ML estimates (not simulated directly)

I4/mmm Na2HgO2(001) on F-43m InP(110) by ML-r2SCAN+rVV10 with HSE06 band edges => valence offset (film less substrate) -0.4 eV
BaO<sub>2</sub> (001) deposited on c-BN (110) by ML-r2SCAN+rVV10 with HSE06 band edges => valence offset (film less substrate) 2.2 eV
LiRhO<sub>2</sub> (0001) deposited on Li<sub>2</sub>O (111) by ML-r2SCAN+rVV10 with HSE06 band edges => valence offset (film less substrate) 0.4 eV
RbSmSe<sub>2</sub> (10-14) deposited on MgAl<sub>2</sub>Se<sub>4</sub> (0001) by ML-r2SCAN+rVV10 with HSE06 band edges (remark: 4f levels left out) => valence offset (film less substrate) 0.5 eV
Mg<sub>2</sub>Si (111) deposited on HfSiO<sub>4</sub> (100) by ML-r2SCAN+rVV10 with HSE06 band edges => valence offset (film less substrate) 5.5 eV
cubic CdS (111)B deposited on Ba<sub>2</sub>NF (0001) by ML-r2SCAN+rVV10 with HSE06 band edges => valence offset (film less substrate) -1.8 eV
InP (110) deposited on hexagonal MoTe<sub>2</sub> (0001) by ML-r2SCAN+rVV10 with HSE06 band edges => valence offset (film less substrate) -0.3 eV
ZnO (10-10) deposited on CaO (100), fit 2 by ML-r2SCAN+rVV10 with HSE06 band edges => valence offset (film less substrate) -0.1 eV
TiO<sub>2</sub> (112) (I4<sub>1</sub>/amd) deposited on InGaSb<sub>2</sub> (100) [zincblende (110)] by ML-r2SCAN+rVV10 with HSE06 band edges => valence offset (film less substrate) -3.5 eV
ZnSe (110) deposited on PbBrF (001) by ML-r2SCAN+rVV10 with HSE06 band edges => valence offset (film less substrate) 1.5 eV
AgAlSe<sub>2</sub> (101) deposited on trigonal SiO<sub>2</sub> (10-10) by ML-r2SCAN+rVV10 with HSE06 band edges => valence offset (film less substrate) 3.5 eV
CuBSe<sub>2</sub> (110) deposited on AgInTe<sub>2</sub> (001) by ML-r2SCAN+rVV10 with HSE06 band edges => valence offset (film less substrate) -0.2 eV